Values estimated by a neural network for known or invented materials (not first-principles results):

ML-r2SCAN shifted to the HSE06 gap run on SrYCd8AgSe6S5 (P21/c) finished: energy at which direct absorption first reaches 1 per micrometre = 1.96 eV